Estimates for ideal, clean interfaces

Formula	Theory	Remark	Work of separation [J/m²]
CoGe(110) [C2/m]/Ru(10-11) [P6_3/mmc] junction	ML-estimated r2SCAN+rVV10	-	4.5
RhSi(111) [P2_13]/LaSn3(100) [Pm-3m] junction	ML-estimated r2SCAN+rVV10	-	2.7
P6/mmm TaB2(0001) on Fm-3m SrCl2(111)	ML-estimated r2SCAN+rVV10	this method failed a lab check: work of separation	0.7
Pm-3m TmAu(111) on Fm-3m Na2Se(111)	ML-estimated r2SCAN+rVV10	this method failed a lab check: work of separation	1.1